Within ML-r²SCAN, Pt3Sn on amorphous Al2O3 (remark: a learned potential made the glass; this method failed a lab check) is found to have an effective work function of the metal on the dielectric of 4.98 eV.
the GaSn/SiO2 interface was studied in ML-r²SCAN (remark: a learned potential made the glass; this method failed a lab check), where its effective work function of the metal on the dielectric equals 4.24 eV.
crystalline Cd3Cu on amorphous HfO2 was studied in ML-r²SCAN (remark: a learned potential made the glass; this method failed a lab check), where its effective work function of the metal on the dielectric equals 4.09 eV.
OsCo on amorphous HfO2 was studied in ML-r²SCAN (remark: a learned potential made the glass; this method failed a lab check), where its effective work function of the metal on the dielectric equals 4.43 eV.
the Ga3Y/Al2O3 interface, with 2 interfacial O atoms per nm² was studied in ML-r²SCAN (remark: a learned potential made the glass; this method failed a lab check), where its effective work function of the metal on the dielectric equals 3.83 eV.
Within ML-r²SCAN, the crystalline Ti3AlN4/HfSiO4 interface (remark: a learned potential made the glass; this method failed a lab check) is found to have an effective work function of the metal on the dielectric of 3.85 eV.
Zr3Y on amorphous ZrO2 was studied in ML-r²SCAN (remark: a learned potential made the glass; this method failed a lab check), where its effective work function of the metal on the dielectric equals 3.63 eV.
Within ML-r²SCAN, the Ti3Al/HfSiO4 interface (remark: a learned potential made the glass; this method failed a lab check) is found to have an effective work function of the metal on the dielectric of 3.94 eV.
Within ML-r²SCAN, the crystalline Fe3HfN4/ZrO2 interface (remark: a learned potential made the glass; this method failed a lab check) is found to have an effective work function of the metal on the dielectric of 3.95 eV.
the crystalline TaWN2/Al2O3 interface was studied in ML-r²SCAN (remark: a learned potential made the glass; this method failed a lab check), where its effective work function of the metal on the dielectric equals 4.83 eV.
Within ML-r²SCAN, the PdW/HfO2 interface (remark: a learned potential made the glass; this method failed a lab check) is found to have an effective work function of the metal on the dielectric of 4.29 eV.
Ru3Bi on amorphous HfSiO4 was studied in ML-r²SCAN (remark: a learned potential made the glass; this method failed a lab check), where its effective work function of the metal on the dielectric equals 4.43 eV.